Properties predicted by machine learning for known or invented materials (not first-principles results)

1L arsenene/Pt(111) by ML-r2SCAN+rVV10 with HSE06 band edges (remark: this method failed a lab check) -> n-type barrier height 0.91 eV
KSbO$_3$/LaAl$_x$Sc$_{1-x}$O$_3$ (x = 0.75) heterojunction, pseudomorphic on SrTi$_{0.75}$Ge$_{0.25}$O$_3$(001) by an ML model of a dielectric-dependent hybrid with spin–orbit coupling (remark: this method failed a lab check) -> hole barrier from KSbO$_3$ into LaAl$_{0.75}$Sc$_{0.25}$O$_3$ -0.56 eV
Hf$_3$Si$_2$/6H-SiC(0001) Schottky contact by ML-r²SCAN -> specific interfacial energy 1.80 J/m2
silver tantalum sulfide AgTa$_3$S$_6$ in P6$_3$/mcm, Ta/Ag site exchange, charge: 0 by ML-r²SCAN -> swap energy ΔE$_{swap}$ for two nearby atoms 3.27 eV